A fitted model's guesses for known or invented materials (not calculations)

zinc silicon diarsenide (ZnSiAs2) (I-42d), Al substituting for Si (Al_Si) / ML-r²SCAN with HSE06 band edges (remark: further charges may be stable) / (0/-) thermodynamic transition level above the valence band edge: 0.03 eV
Pb3ZrTi2O9 (Pmm2), Mg substituting for Ti (Mg_Ti) / ML-r²SCAN with HSE06 band edges (remark: further charges may be stable) / (0/-) thermodynamic transition level above the valence band edge: 0.18 eV
Zn2ScN3 (Cmc21), interstitial N / ML-r²SCAN with HSE06 band edges (remark: further charges may be stable) / (0/-) thermodynamic transition level above the valence band edge: 1.55 eV
TlGaSe2 (Cc), N on Se's site / ML-HSE06 (remark: further charges may be stable) / (0/-) thermodynamic transition level above the valence band edge: 0.18 eV
SrSF (Cmce), interstitial H / ML-r²SCAN with HSE06 band edges (remark: further charges may be stable) / (0/-) thermodynamic transition level above the valence band edge: 0.75 eV
zinc tin trioxide (ZnSnO3) (R-3), N substituting for O (N_O) / ML-r²SCAN with HSE06 band edges (remark: further charges may be stable) / (0/-) thermodynamic transition level above the valence band edge: 2.29 eV
Ba2TiIn2Cu6S8 (P4_2/mcm), Mg substituting for In (Mg_In) / ML-HSE06 (remark: further charges may be stable) / (0/-) thermodynamic transition level above the valence band edge: 1.41 eV
KAlTe2 (I-42d), K self-interstitial (K_i) / ML-DD-RSH-CAM (remark: further charges may be stable) / (0/-) thermodynamic transition level above the valence band edge: 3.02 eV
silver tetrafluoroaurate (AgAuF4) (I4/mcm), O substituting for F (O_F) / ML-HSE06 (remark: further charges may be stable) / (0/-) thermodynamic transition level above the valence band edge: 1.89 eV
barium tungsten oxide (BaWO4) (I4_1/a), O self-interstitial (O_i) / ML-HSE06 (remark: further charges may be stable) / (0/-) thermodynamic transition level above the valence band edge: 3.28 eV
YAl3N4 (Cm), N vacancy (V_N) / ML-r²SCAN with HSE06 band edges (remark: further charges may be stable) / (0/-) thermodynamic transition level above the valence band edge: 3.32 eV
ordered AgGa0.5Al0.5S2 (I-4), N substituting for S (N_S) / ML-r²SCAN with HSE06 band edges (remark: further charges may be stable) / (0/-) thermodynamic transition level above the valence band edge: 0.79 eV